Surrogate-model predictions

Fm-3m YH2(111)/R-3m GaGeTe(0001) interface; ML-estimated r2SCAN+rVV10 (remark: this method failed a lab check: work of separation); work of interfacial separation 0.45 J/m2
P6322 BaAl2O4(0001) on F-43m InAs(100); ML-estimated r2SCAN+rVV10; work of interfacial separation 1.12 J/m2
P-3m1 Nd2O2Se(01-11)/P4mm PbTiO3(100) interface; ML-estimated r2SCAN+rVV10; work of interfacial separation 1.57 J/m2
P-3m1 CaMg2Bi2(10-11)/P42/mnm TiO2(100) interface; ML-estimated r2SCAN+rVV10; work of interfacial separation 0.84 J/m2
Cmcm CaAg(001)/R-3m Sb2Te2Se(0001) interface; ML-estimated r2SCAN+rVV10 (remark: this method failed a lab check: work of separation); work of interfacial separation 1.35 J/m2
P6422 TaSi2(0001)/R-3m Pt3Te4(0001) interface; ML-estimated r2SCAN+rVV10; work of interfacial separation 1.32 J/m2
Cmcm ScSi(010)/Fm-3m BaO(100) interface; ML-estimated r2SCAN+rVV10 (remark: this method failed a lab check: work of separation); work of interfacial separation 1.18 J/m2
Fm-3m CaS(100)/R-3m Ba2PCl(10-14) interface; ML-estimated r2SCAN+rVV10; work of interfacial separation 0.52 J/m2
I4/mmm Ba2SnO4(001)/Fm-3m RbF(100) interface; ML-estimated r2SCAN+rVV10; work of interfacial separation 0.76 J/m2
I41md TaP(101) on P42/mnm IrO2(100); ML-estimated r2SCAN+rVV10; work of interfacial separation 3.67 J/m2
Fm-3m ZrN(100) on P-3m1 MgAl2C2(10-11); ML-estimated r2SCAN+rVV10 (remark: this method failed a lab check: work of separation); work of interfacial separation 2.28 J/m2
Pm-3m ThTe(111)/I4/mmm Na2HgO2(001) interface; ML-estimated r2SCAN+rVV10 (remark: this method failed a lab check: work of separation); work of interfacial separation 2.33 J/m2
Pm-3m RuAl(110)/F-43m BAs(110) interface; ML-estimated r2SCAN+rVV10 (remark: this method failed a lab check: work of separation); work of interfacial separation 2.87 J/m2
P6/mmm LaCu2(10-11)/C2/m TaAs2(10-1) interface; ML-estimated r2SCAN+rVV10; work of interfacial separation 2.13 J/m2
Cmcm CrB(010)/Pm-3m PrMg(110) interface; ML-estimated r2SCAN+rVV10; work of interfacial separation 3.22 J/m2
Cmce Ga(001)/P-3m1 Sb2Te(0001) interface; ML-estimated r2SCAN+rVV10; work of interfacial separation 0.68 J/m2
I4/mcm Pt3Ge(211) on Imm2 Cu2GeTe3(121); ML-estimated r2SCAN+rVV10; work of interfacial separation 1.7 J/m2
Fm-3m ScSe(100)/Pnma AlO2H(100) interface; ML-estimated r2SCAN+rVV10 (remark: this method failed a lab check: work of separation); work of interfacial separation 0.35 J/m2
Pmmn Cu3Al(001)/P4/mbm Ta3B2(110) interface; ML-estimated r2SCAN+rVV10; work of interfacial separation 3.89 J/m2
Pm-3m YMg(100)/Pm-3m BaZrO3(100) interface; ML-estimated r2SCAN+rVV10 (remark: this method failed a lab check: work of separation); work of interfacial separation 1.78 J/m2
Pm-3m NbIr3(111)/Pnma GdGaO3(110) interface; ML-estimated r2SCAN+rVV10 (remark: this method failed a lab check: work of separation); work of interfacial separation 2.31 J/m2
Pm-3m YPt3(100)/P6/mmm HfB2(10-11) interface; ML-estimated r2SCAN+rVV10; work of interfacial separation 4.58 J/m2
Im-3m Li(100)/Fm-3m Th(111) interface; ML-estimated r2SCAN+rVV10; work of interfacial separation 1.24 J/m2
Ccce AuSn4(010)/P63/mmc Cd(10-11) interface; ML-estimated r2SCAN+rVV10; work of interfacial separation 1.01 J/m2
Im-3m Mo(110)/Fm-3m Pb(100) interface; ML-estimated r2SCAN+rVV10; work of interfacial separation 2.35 J/m2
CuPd(110) on LaPO4(001) (monazite structure); ML-estimated r2SCAN+rVV10 (remark: this method failed a lab check: a work of adhesion's change between two substrates); work of separation (WoS) 0.89 J/m2
Fe(110)/WB(110); ML-estimated r2SCAN+rVV10 (remark: this method has passed no lab check, and failed one on pairs that react); work of separation (WoS) 4.28 J/m2
CuZn(110) on NiSi(011) (MnP structure); ML-estimated r2SCAN+rVV10 (remark: this method has passed no lab check, and failed one on pairs that react); work of separation (WoS) 2.73 J/m2
I4/mmm TiH2(112)/P-4m2 Si3Ge(112) [diamond structure (110)] interface; ML-estimated r2SCAN+rVV10 (remark: this method failed a lab check: work of separation); work of interfacial separation 2.02 J/m2
Im-3m V(100)/I-42d AgGaSe2(101) interface; ML-estimated r2SCAN+rVV10 (remark: this method failed a lab check: work of separation); work of interfacial separation 2.75 J/m2
Sr(111)/MgO(001); ML-estimated r2SCAN+rVV10 (remark: this method failed a lab check: a work of adhesion's change between two substrates); work of separation (WoS) 0.27 J/m2
I41md NbP(001) on P3221 SiO2(10-11); ML-estimated r2SCAN+rVV10 (remark: this method failed a lab check: work of separation); work of interfacial separation 3.2 J/m2